ZnSe [P63mc], Pb on Se's site, in the growth that favours it most
functional: ML-r2SCAN with HSE06 band edges
remark: further charges may be stable
defect formation energy with EF halfway between the VBM and CBM: 2.82 eV

tetragonal Be2InPN4 [I-42m]
functional: ML-r2SCAN meta-GGA
high-frequency dielectric constant: 4.99

SrZn7O8 [P3m1]
functional: ML-r2SCAN meta-GGA
static relative permittivity: 10.0

monoclinic K(O2)F2 [C2/m]
functional: ML-HSE06 hybrid DFT
estimated bandgap energy: 2.47 eV